Properties predicted by machine learning for known or invented materials:

amorphous germanium-antimony-selenium-sulfur (13 at.% Ge, 14 at.% Sb, 34 at.% Se and 39 at.% S) by an ML model of a learned potential -> density ρ 3.70 g cm⁻³
Y3In (P63/mmc), neutral Y vacancy, Y-rich by ML-r²SCAN -> E_form 1.24 eV
Ti3Au/GaN(0001) by ML-r2SCAN with HSE06 band edges (remark: this method failed a lab check) -> n-SBH 0.53 eV
CaGa4O7(110) (C2/c, #15), from the bulk band edges by ML-HSE -> VBM depth below vacuum 7.67 eV
amorphous Ni64B17Si19 by ML-r²SCAN (remark: a learned potential made the glass) -> density ρ 7.45 g cm⁻³
Hg5OS4 (I-4m2), (105) surface by ML-r²SCAN -> surface energy σ 0.22 J/m2
rhombohedral NdAlO3(11-20) covered by hexagonal Cd(0001) by ML-r2SCAN+rVV10 with HSE06 band edges (remark: this method failed a lab check; 4f levels left out) -> n-SBH 1.41 eV
HfTa5N3(130) (Cmmm, #65) by ML-r²SCAN -> work function 3.88 eV
LaZnSiSb(112) (P-4m2, #115) by ML-r2SCAN+rVV10 -> work function 3.79 eV
cubic RbCaF3(100)/rock-salt LiF(100) stack by ML-r2SCAN+rVV10 (remark: this method failed a lab check) -> interface separation energy 0.59 J/m2
Fe (Fm-3m, #225), single manganese impurity atom by ML-r²SCAN -> E_sol relative to the pure solute element 0.29 eV
BaHf4Se8 (R-3m, #166) by ML-r2SCAN+rVV10 -> Drude plasma energy ħΩ_p 2.86 eV
Si3Ni12IrO20 (P4mm, #99) by ML-r2SCAN+U -> effective mass of holes 4.3 mₑ
Pt(111)/olivine-type BeAl2O4(100) by ML-r2SCAN+rVV10 with HSE06 band edges -> n-SBH 5.93 eV
Ti32AlFe3Pd12 (Pm, #6) by ML-r²SCAN -> E_f -0.35 eV/atom
Si0.125Ge0.78125Sn0.09375/GaAs, pseudomorphic on Ge(110) by ML-HSE06 with spin–orbit coupling (remark: this method failed a lab check) -> valence band offset of Si0.125Ge0.78125Sn0.09375 with respect to GaAs 0.68 eV
Y2O3 (P-3m1, #164), Al_Y center by ML-DD-RSH-CAM (remark: further charges may be stable) -> (0/1−) level relative to the valence band maximum 6.19 eV
TiCuGa2 (P4/mmm, #123) by ML-r2SCAN, quasi-harmonic to first order -> r²SCAN orientation-averaged coefficient of linear thermal expansion at 300 K 12.6 ppm/°C
amorphous Si27.3Ca12.3O47.8N12.7 by ML-r²SCAN (remark: a learned potential made the glass) -> dielectric constant κ (static) 8.0
Ba2TiO4 (I4/mmm, #139) by ML-r²SCAN (remark: without LO-TO splitting) -> highest optical phonon frequency at Γ 500 cm^-1
Ta3W–a-ZrO2 interface by ML-r²SCAN (remark: a learned potential made the glass) -> ideal work of separation with unrelaxed surfaces 3.71 J/m2
amorphous Ge32Ga4Te64 by ML-r2SCAN+D3 (remark: a learned potential made the glass) -> per-atom formation energy 0.03 eV/atom
Sb2SiO5 (P2_1/c, #14), vacancy-mediated O self-diffusion, ion charge: -2, path: the easiest by ML-HSE06 on a learned potential's paths -> diffusion barrier 0.66 eV
amorphous (Ti0.69Si0.31)O2 by ML-r2SCAN+rVV10 (remark: a learned potential made the glass) -> density ρ 3.26 g cm⁻³